Crystal; Space group; Theory; Remark; Highest phonon wavenumber at q = 0 (without LO–TO splitting) [cm-1]
Ag2ReCl6; R-3; ML-r2SCAN+rVV10; without LO-TO splitting; 346
NiPtIrO6; P-31c; ML-r2SCAN+U; without LO-TO splitting; 671